Rough figures, taken from calculations and perturbed at random.

Modelling N migration by the vacancy mechanism in Si (Fd-3m, diamond-cubic, on Si's site, paired with a vacancy of Si, charge -1, unpaired electrons: 2) with approximate hybrid DFT (HSE06), one finds that the highest saddle-point energy for solute jumps is 2.7 eV.
The approximate DFT (r2SCAN) two-dimensional migration barrier ΔE_m in the (2 0 -1) plane (upper limit) for interstitial B diffusion in β-Ga2O3 (q=+3) is about 1.66 eV.
Approximate DFT (r2SCAN) puts the (4+/2+) CTL above the VBM for the complex formed by a Mg-on-Hf substitution and a C-on-O substitution in HfZrO4 (Pc, compositionally ordered alloy) (remark: the host may rearrange around C_O–Mg_Hf(+4); C_O–Mg_Hf(+4) may not be converged) at about 1.8 eV.
With exchange and correlation described by approximate HSE06+SOC, the VBM of Al0.375Ga0.625As relative to GaAs for Al0.375Ga0.625As/GaAs on Al0.375Ga0.625As(001) is -0.47 eV.
In this work, the metastable (1-/2-) CTL above the VBM for La on Zr's site next to Y on Zr's site in monoclinic ZrO2 (P21/c) at the approximate DFT (r2SCAN) level is 0.19 eV.
The approximate hybrid DFT (HSE06) three-dimensional migration energy for Cl migration by the vacancy mechanism in SrTiO3 (I4/mcm, tetragonal, on O's site, paired with a vacancy of O, charge +3) (remark: The guest and the vacancy have formal charges of one sign, so they may repel, and be kept together only by the definition) is 0.43 eV.
Based on approximate PBE0, the metastable (2+/1+) CTL above the VBM for the complex formed by an Y-on-Al substitution and a N-on-O substitution in alpha-Al2O3 (R-3c) is estimated at about 1.68 eV.
Next is InSe on PdSe2, where approximate r2SCAN+rVV10 with HSE06 band edges puts the CBM of InSe relative to PdSe2 at about -0.3 eV.
Result for interstitial Ge diffusion in tetragonal SnO (q=0), approximate DFT (r2SCAN) level, upper bound on the 3D migration barrier: about 1.75 eV.
Approximate DFT (r2SCAN) predicts the partition energy in Al0.25Ga0.75N relative to GaN for S replacing N at the interface between Al0.25Ga0.75N and the GaN(0001) substrate (2.85×10¹⁴/cm²) to be 0.11 eV.
The entry for the complex formed by a Nb-on-Zr substitution and a La-on-Zr substitution in baddeleyite (ZrO2) records the approximate PBE0 association energy (positive = bound) for (La_Zr–Nb_Zr)^{1+} from La_Zr^{0} + Nb_Zr^{1+} as about 0.5 eV.
With exchange and correlation described by approximate hybrid DFT (HSE06), the association energy (positive = bound) for neutral defects for the complex formed by an O-on-N substitution and a C-on-Ga substitution in wurtzite GaN is 1.37 eV.
Method: approximate DFT (r2SCAN); property: solute segregation energy ΔE_seg referenced to a bulk-like site in Ge; structure: F as an interstitial at the interface of Si0.5Ge0.5 on Ge(001) (1.55×10¹⁴ per cm²) (remark: the alloy is an ordered stand-in); value: about -0.26 eV.
Using approximate hybrid DFT (HSE06), we find that the (0/1-) CTL above the VBM for the complex formed by a F-on-O substitution and a B-on-Mg substitution in rock-salt MgO (remark: B_Mg–F_O can rearrange into a lower defect) is 6.48 eV.
